| formula | symmetry | case | functional | remark | result |
|---|---|---|---|---|---|
| Pb | P63/mmc | - | ML-r²SCAN | without LO-TO splitting | highest-frequency Γ mode without LO–TO splitting 105 cm-1 |
| Na2NiAs | Cmcm | - | ML-r²SCAN | - | static k value 17 |
| Fd-3m Gd2Ti2O7 (100)/P6_322 SrTa4O11 (10-12) stack | - | - | ML-r2SCAN+rVV10 with HSE06 band edges | 4f levels left out | band offset VBM(Gd2Ti2O7) − VBM(SrTa4O11) -0.4 eV |
| Bi2MoO6 | P42/mnm | Mo vacancy | ML-HSE | further charges may be stable | ε(+/0) − Ev 0.6 eV |